Estimated by a model fitted to DFT

ML-HSE06 run on wurtzite gallium nitride (space group #186), As dopant on a N site neighboring a Na dopant on a Ga site (remark: shallow levels aren't counted) finished: (2+/1+) defect level below the bottom of the conduction band = 2.46 eV
ML-r2SCAN run on silicon carbide (SiC) (space group #186), vacancy-assisted diffusion of substitutional Bi on C sites, 4H, 1- charge state finished: migration barrier = 4.68 eV
estimated HSE06 run on α-aluminum oxide, Y dopant on an Al site neighboring a Zr dopant on an Al site (remark: shallow levels aren't counted) finished: (1+/0) defect level above the top of the valence band = 5.96 eV
ML-predicted r2SCAN run on GaSb (space group F-43m), Si migration by the vacancy mechanism, zinc-blende, on Ga's site, paired with a vacancy of Ga, charge -2 finished: migration barrier = 1.86 eV